Machine-learning estimates (not calculations):

We ran ML-r²SCAN on Zr3Sc (space group P4/mbm) and found that its bulk modulus B is 80 GPa.
We ran ML-HSE06 on NaRuO2 (111) (space group C2/m) (from the bulk band edges) and found that its ionization potential (IP) is 4.1 eV.